Formula & Symmetry & Method & Ionization potential [eV] \\
\hline
TlGaCl₄(011) surface & P2₁/c, #14 & ML-DFT-r2SCAN & 7.79 \\
K₆Sn₂O₇(102̄) surface & P2₁/c, #14 & ML-DFT-r2SCAN & 3.83 \\